| Crystal | Functional | Remark | Effective work function of the metal on the dielectric [eV] |
|---|---|---|---|
| Co₃Ru/amorphous SiO₂ stack | ML-r²SCAN | a learned potential made the glass; this method failed a lab check | 4.28 |
| BaCo/amorphous ZrO₂ stack, with 2 O/nm² at the interface | ML-r²SCAN | a learned potential made the glass; this method failed a lab check | 3.45 |
| ScIn/amorphous Al₂O₃ stack, with 2 O/nm² at the interface | ML-r²SCAN | a learned potential made the glass; this method failed a lab check | 3.62 |
| ScW/amorphous ZrO₂ stack | ML-r²SCAN | a learned potential made the glass; this method failed a lab check | 3.59 |
| MoRu/amorphous ZrO₂ stack, with 4.5 O/nm² at the interface | ML-r²SCAN | a learned potential made the glass; this method failed a lab check | 4.49 |
| largely disordered Al₃Y/amorphous HfO₂ stack | ML-r²SCAN | a learned potential made the glass; this method failed a lab check | 3.45 |
| Cu3Ir on amorphous Al2O3 with 7 O/nm² between them | ML-r²SCAN | a learned potential made the glass; this method failed a lab check | 5.96 |
| crystalline HfTiC₂/amorphous HfSiO₄ stack, with 4.5 O/nm² at the interface | ML-r²SCAN | a learned potential made the glass; this method failed a lab check | 3.84 |
| W₃Al/amorphous HfSiO₄ stack | ML-r²SCAN | a learned potential made the glass; this method failed a lab check | 4.11 |
| ScPt/amorphous Al₂O₃ stack | ML-r²SCAN | a learned potential made the glass; this method failed a lab check | 3.70 |
| crystalline Mg₃Mo/amorphous HfO₂ stack | ML-r²SCAN | a learned potential made the glass; this method failed a lab check | 3.46 |
| CoLa/amorphous ZrO₂ stack | ML-r²SCAN | a learned potential made the glass; this method failed a lab check | 3.55 |
| TiPb on amorphous Al2O3 | ML-r²SCAN | a learned potential made the glass; this method failed a lab check | 4.08 |
| crystalline Ta3HfN4 on amorphous HfO2 | ML-r²SCAN | a learned potential made the glass; this method failed a lab check | 4.45 |
| Os₃Nb/amorphous SiO₂ stack | ML-r²SCAN | a learned potential made the glass; this method failed a lab check | 4.27 |
| crystalline W3Au on amorphous ZrO2 | ML-r²SCAN | a learned potential made the glass; this method failed a lab check | 4.13 |